Machine-learning estimates, not calculations

## CuPd(110) coating on ScB2(10−11) (aluminium diboride type)
estimated r2SCAN+rVV10 results
remark: this method has passed no lab check, and failed one on pairs that react
work of separation W_sep: 3.44 J m-2

## cubic Ir(110)/hexagonal TaSi2(0001) stack
estimated r2SCAN+rVV10 results
work of separation W_sep: 5.39 J m-2

## face-centered cubic Pt(110)/CsCl-type YAg(110) stack
estimated r2SCAN+rVV10 results
work of separation W_sep: 4.58 J m-2

## cubic V3Sb(100)/tetragonal PtS(101) stack
estimated r2SCAN+rVV10 results
remark: this method failed a lab check: work of separation
work of separation W_sep: 2.8 J m-2

## antifluorite Ir2P(110)/face-centered cubic Pd(111) stack
estimated r2SCAN+rVV10 results
work of separation W_sep: 3.67 J m-2

## orthorhombic Ag3Sn(021)/CsCl-type TiTc(110) stack
estimated r2SCAN+rVV10 results
work of separation W_sep: 2.95 J m-2

## P63/mmc Ti(0001) on P42/mnm MgF2(110)
estimated r2SCAN+rVV10 results
remark: this method failed a lab check: work of separation
work of separation W_sep: 1.1 J m-2

## B2 LiTl(110)/orthorhombic Fe3C(110) stack
estimated r2SCAN+rVV10 results
work of separation W_sep: 1.79 J m-2

## cubic ZrC(100)/tetragonal NbTe4(100) stack
estimated r2SCAN+rVV10 results
work of separation W_sep: 0.85 J m-2

## P4/mmm TiAlN2(001) [rock salt (100)] on Fm-3m AgBr(110)
estimated r2SCAN+rVV10 results
remark: this method failed a lab check: work of separation
work of separation W_sep: 1.11 J m-2

## hexagonal close-packed Lu(10-11)/orthorhombic Ba3P4(110) stack
estimated r2SCAN+rVV10 results
remark: this method failed a lab check: work of separation
work of separation W_sep: 2 J m-2

## orthorhombic V3B4(110)/tetragonal Th2N2Te(101) stack
estimated r2SCAN+rVV10 results
remark: this method failed a lab check: work of separation
work of separation W_sep: 2.52 J m-2

## orthorhombic TiSi(210)/orthorhombic BaBr2(100) stack
estimated r2SCAN+rVV10 results
remark: this method failed a lab check: work of separation
work of separation W_sep: 0.6 J m-2

## Pm-3m ScPt(110) on R-3m Bi2Te2S(0001)
estimated r2SCAN+rVV10 results
remark: this method failed a lab check: work of separation
work of separation W_sep: 0.94 J m-2

## B3 BeTe(110)/tetragonal SrTiN2(001) stack
estimated r2SCAN+rVV10 results
work of separation W_sep: 0.46 J m-2

## tetragonal CuAl2(101)/body-centered cubic Ra(100) stack
estimated r2SCAN+rVV10 results
work of separation W_sep: 1.4 J m-2

## Pt(111) coating on IrSi(011) (MnP type)
estimated r2SCAN+rVV10 results
remark: this method has passed no lab check, and failed one on pairs that react
work of separation W_sep: 3.56 J m-2

## 3C-Ag(100)/MgCu2-type ScNi2(111) stack
estimated r2SCAN+rVV10 results
work of separation W_sep: 2.61 J m-2

## Pna21 ZnSiN2(010) on Pmc21 AlGaN2(100) [wurtzite (11-20)]
estimated r2SCAN+rVV10 results
work of separation W_sep: 4.78 J m-2

## rhombohedral LiPb(01-12)/cubic LuNiSb(110) stack
estimated r2SCAN+rVV10 results
remark: this method failed a lab check: work of separation
work of separation W_sep: 1.43 J m-2

## monoclinic Pt3Si(11-1)/hexagonal LiPd(10-11) stack
estimated r2SCAN+rVV10 results
work of separation W_sep: 3.03 J m-2

## Pd(001) coating on YPO4(100) (zircon type)
estimated r2SCAN+rVV10 results
remark: this method failed a lab check: a work of adhesion's change between two substrates
work of separation W_sep: 0.92 J m-2

## Fm-3m Xe(111) on F-43m CuI(111)B
estimated r2SCAN+rVV10 results
work of separation W_sep: 0.17 J m-2

## B2 TbZn(100)/A15 Nb3Au(100) stack
estimated r2SCAN+rVV10 results
work of separation W_sep: 3.6 J m-2

## cubic YP(100)/hexagonal Zn(0001) stack
estimated r2SCAN+rVV10 results
work of separation W_sep: 1.06 J m-2

## full-Heusler Co2MnAl(111)/cubic Fe(110) stack
estimated r2SCAN+rVV10 results
work of separation W_sep: 4.94 J m-2

## stannite-type Cu2CdSnTe4(001)/cubic MgSe2(110) stack
estimated r2SCAN+rVV10 results
work of separation W_sep: 0.48 J m-2

## P-6m2 WN(10-10) on Pm-3m RuAl(100)
estimated r2SCAN+rVV10 results
work of separation W_sep: 4.92 J m-2

## trigonal Li2ZrF6(10-10)/antifluorite Na2Te(110) stack
estimated r2SCAN+rVV10 results
work of separation W_sep: 0.4 J m-2

## hexagonal SrPd5(11-21)/ζ-Fe2N-type V2C(010) stack
estimated r2SCAN+rVV10 results
work of separation W_sep: 3.85 J m-2

## Fm-3m Co2MnSi(110) on Pm-3m NdZn(100)
estimated r2SCAN+rVV10 results
work of separation W_sep: 3.07 J m-2

## tetragonal PdHg(110)/hexagonal MoP(10-11) stack
estimated r2SCAN+rVV10 results
work of separation W_sep: 2.58 J m-2